Formula & Space group & Case & Theory & Remark & Result \\
\hline
amorphous Bi–Sb–Te–Se (42 at.% Bi, 17 at.% Sb, 38 at.% Te and 3 at.% Se) & - & - & ML-r2SCAN+rVV10 & a learned potential made the glass & E 25 GPa \\
GdCuO2 & I422, #97 & (310) surface, from the bulk band edges & ML-r2SCAN & - & VBM depth below vacuum 4.5 eV \\
Ca6Zn4Ag2Bi & I4/mmm, #139 & (104) surface & ML-RPBE & - & E_ads(O) from RPBE -1.8 eV \\
amorphous SiO2–HfO2 dielectric stack incorporating a layer of Lu–Ba–O with cation fractions of 75% Lu and 25% Ba & - & - & ML-r2SCAN & a learned potential made the glass; this method failed a lab check; the HfO2 is largely crystalline & Vt shift -0.58 V \\